formula  space group  case  method  remark  result
orthorhombic CdAs₂PIrOs  Pmn2₁  -  ML-r2SCAN meta-GGA  without LO-TO splitting  highest optical phonon frequency at Γ 402 1/cm
Y₂Si₂O₇(110) with a Na(110) overlayer  -  -  ML-r2SCAN+rVV10 with HSE06 band edges  -  Schottky barrier Φ_n 1.3 eV
Ir2MnSi  Fm-3m  (331) surface  ML-r2SCAN meta-GGA  -  workfunction 4.7 eV
triclinic Sn₃ZnV₂  P1  -  ML-r2SCAN meta-GGA  -  ΔE_f 0.0 eV/atom
hexagonal Cu₃RhIr  P6₃mc  -  ML-HSE06 hybrid DFT  -  estimated VBM–CBM gap 0.0 eV
a-Ga₇Sb₂₄Te₃₈S₃₁ (at.%)  -  -  ML-r2SCAN+D3  a learned potential made the glass  per-atom formation energy -0.2 eV/atom
Li2BiSbBr4Cl4  Cm  -  ML-HSE06 hybrid DFT  -  estimated VBM–CBM gap 3.3 eV
orthorhombic Y₂CaO₄  Cmcm  -  ML-r2SCAN meta-GGA  -  hole effective mass m_p* 2.9 m_0
monoclinic FeAs₂W₂O₁₈  P2₁/c  -  ML-r2SCAN+U+rVV10  without LO-TO splitting  highest optical phonon frequency at Γ 1175 1/cm
monoclinic Be₃Mg₂Te₅  P2₁  -  ML-r2SCAN+rVV10  -  average electron effective mass 0.5 m_0
Ti-terminated PbTiO₃(100) with an In(101) overlayer  -  -  ML-r2SCAN+rVV10  this method failed a lab check  separation work 0.7 J/m2
LiUPaHgICl9  P-31c  -  ML-r2SCAN+rVV10  -  average electron effective mass 23 m_0
Tl2MnSiTe4  P3m1  -  ML-r2SCAN+rVV10  -  estimated VBM–CBM gap 0.4 eV
tetragonal Ga₂InSm₂ (210)  P4/mbm  -  ML-r2SCAN meta-GGA  -  specific surface energy 1.2 J/m2
trigonal AlGeTe₃  P3̄1m  -  ML-r2SCAN+rVV10, quasi-harmonic to first order  -  direction-averaged linear expansion coefficient α_L(300 K) computed with the r2SCAN functional 11 ppm/K
cubic PrNaCs₂Cl₆  Fm3̄m  Clᵢ defect  ML-r2SCAN+rVV10 with HSE06 band edges  further charges may be stable; 4f levels left out  (0/-1) acceptor level above the valence band 2.0 eV
LaPO4  I41/a  -  ML-r2SCAN meta-GGA  -  hole effective mass m_p* 4 m_0
In₀.₃₁₂₅Al₀.₆₈₇₅As₀.₆₈₇₅Sb₀.₃₁₂₅/In₀.₁₂₅Al₀.₁₂₅Ga₀.₇₅Sb grown on GaSb(001)  -  -  ML-HSE06 + SOC  this method failed a lab check  valence band lineup (In₀.₃₁₂₅Al₀.₆₈₇₅As₀.₆₈₇₅Sb₀.₃₁₂₅ measured from In₀.₁₂₅Al₀.₁₂₅Ga₀.₇₅Sb) -0.5 eV
tetragonal CuBO₂  I4̄2d  N_O defect  ML-r2SCAN with HSE06 band edges  further charges may be stable  (+1/0) donor level above the valence band 0.4 eV
rhombohedral gallium(III) fluoride  -  Hᵢ defect  ML-r2SCAN with HSE06 band edges  further charges may be stable  (+1/0) donor level above the valence band 6.5 eV
Hf3TiO8  I-42m  Nb on Hf's site  ML-HSE06 hybrid DFT  further charges may be stable  (+1/0) donor level above the valence band 3.8 eV
film of ZrIr₂ on AlGaAs₂(110)  -  -  ML-r2SCAN with HSE06 band edges  this method failed a lab check  Schottky barrier Φ_n 0.7 eV
monoclinic PtNa₂H₂F₈  C2/m  -  ML-HSE06 hybrid DFT  -  estimated VBM–CBM gap 4.8 eV
HgCdSe2  Pnma  -  ML-r2SCAN+rVV10  -  hole effective mass m_p* 0.7 m_0
orthorhombic Mg₇LiCs₇Te₉Se₂  Pbcm  -  ML-HSE06 hybrid DFT  -  estimated VBM–CBM gap 3.0 eV
tetragonal HgTaHoOF₇  P42₁2  -  ML-r2SCAN meta-GGA  -  hole effective mass m_p* 13 m_0
hexagonal Si₃N₄(0001) contacted by TaB₂(0001)  -  -  ML-r2SCAN+rVV10 with HSE06 band edges  this method failed a lab check  Schottky barrier Φ_n 3.8 eV
SrGeTeO6  P312  Sb on Ge's site, in the growth that favours it most  ML-r2SCAN with HSE06 band edges  further charges may be stable  formation energy with the Fermi level at midgap -0.3 eV
Se22As20CuN4O6  P-1  -  ML-r2SCAN+rVV10  -  average electron effective mass 12 m_0
tetragonal NiPd₂LaSi  P4/nmm  -  ML-r2SCAN meta-GGA  -  bulk elastic modulus 130 GPa
PbO(001) with a Nb(110) overlayer  -  -  ML-r2SCAN+rVV10 with HSE06 band edges  -  Schottky barrier Φ_n 0.5 eV
indium in aluminum at 800 K  -  -  ML-r2SCAN meta-GGA  -  free energy of solute segregation to grain boundaries -0.5 eV